Estimates for ideal, clean interfaces

Calculations on tetragonal Zr₅Te₄ (110) grown on monoclinic As₂Te₃ (001) with ML-estimated r2SCAN+rVV10 (remark: this method failed a lab check: work of separation) yield a work of separation of 0.7 J m⁻². With ML-estimated r2SCAN+rVV10, we obtain for Au (111) on top of RuB₂ (110) (remark: this method has passed no lab check, and failed one on pairs that react) a work of separation of 2.5 J m⁻². With ML-estimated r2SCAN+rVV10, we obtain for Pm-3m ScPt(111) on Fm-3m Pt(111) a work of separation of 4 J m⁻². With ML-estimated r2SCAN+rVV10, we obtain for cubic CoSi₂ (110) grown on B2 PrCd (100) a work of separation of 3.1 J m⁻². Calculations on 3C-Ag (100) grown on cubic Ca (100) with ML-estimated r2SCAN+rVV10 yield a work of separation of 1.6 J m⁻². With ML-estimated r2SCAN+rVV10, we obtain for Fd-3m MgSc2S4(100) on P-43m Cu3NbS4(100) a work of separation of 0.6 J m⁻². Calculations on tetragonal MgSiAs₂ (001) grown on orthorhombic FeP₂ (101) with ML-estimated r2SCAN+rVV10 yield a work of separation of 2.2 J m⁻². With ML-estimated r2SCAN+rVV10, we obtain for Pt(001) on MoB(110) (α-MoB structure) (remark: this method has passed no lab check, and failed one on pairs that react) a work of separation of 4.5 J m⁻². Calculations on TiSi₂ (001) (Fddd) grown on tetragonal Ag₂BaGeS₄ (110) with ML-estimated r2SCAN+rVV10 (remark: this method failed a lab check: work of separation) yield a work of separation of 1.3 J m⁻². With ML-estimated r2SCAN+rVV10, we obtain for B1 TbTe (100) grown on trigonal BaZnO₂ (011̄2) (remark: this method failed a lab check: work of separation) a work of separation of 1.1 J m⁻². With ML-estimated r2SCAN+rVV10, we obtain for hexagonal TaSi₂ (101̄1) grown on cubic MgAg (110) a work of separation of 2.3 J m⁻². With ML-estimated r2SCAN+rVV10, we obtain for cubic LuRh₂ (111) grown on bct In (101) a work of separation of 2.7 J m⁻². With ML-estimated r2SCAN+rVV10, we obtain for I4/mmm In(001) on P42/mnm ZnF2(100) (remark: this method failed a lab check: work of separation) a work of separation of 0.4 J m⁻². Calculations on cubic CsPbF₃ (100) grown on tetragonal SrO₂ (001) with ML-estimated r2SCAN+rVV10 yield a work of separation of 0.6 J m⁻². Calculations on Pm-3m Ti3AlC(100) on Pa-3 PdAs2(100) with ML-estimated r2SCAN+rVV10 yield a work of separation of 3 J m⁻². Calculations on fcc Cu (100) grown on rhombohedral RbLaSe₂ (112̄0) with ML-estimated r2SCAN+rVV10 (remark: this method failed a lab check: work of separation) yield a work of separation of 1 J m⁻². With ML-estimated r2SCAN+rVV10, we obtain for Fm-3m TaN(100) on P63/mmc K3Sb(10-11) (remark: this method failed a lab check: work of separation) a work of separation of 0.6 J m⁻². Calculations on cubic CoSi₂ (110) grown on hexagonal YB₂ (101̄1) with ML-estimated r2SCAN+rVV10 yield a work of separation of 3 J m⁻². Calculations on cubic NbC (100) grown on monoclinic ZrTe₃ (001) with ML-estimated r2SCAN+rVV10 yield a work of separation of 0.7 J m⁻². Calculations on rhombohedral KLaTe₂ (101̄4) grown on cubic PtP₂ (110) with ML-estimated r2SCAN+rVV10 yield a work of separation of 0.7 J m⁻². Calculations on Ca (001) on top of YF₃ (111) with ML-estimated r2SCAN+rVV10 (remark: this method failed a lab check: a work of adhesion's change between two substrates) yield a work of separation of 1 J m⁻². Calculations on cubic Laves phase PrMg₂ (110) grown on rhombohedral RbNdS₂ (101̄4) with ML-estimated r2SCAN+rVV10 (remark: this method failed a lab check: work of separation) yield a work of separation of 0.9 J m⁻². With ML-estimated r2SCAN+rVV10, we obtain for NiAl (110) on top of WSi₂ (110) (remark: this method has passed no lab check, and failed one on pairs that react) a work of separation of 3.4 J m⁻². With ML-estimated r2SCAN+rVV10, we obtain for trigonal PtSe₂ (0001) grown on quartz-type AlAsO₄ (0001) (remark: this method failed a lab check: work of separation) a work of separation of 0.4 J m⁻².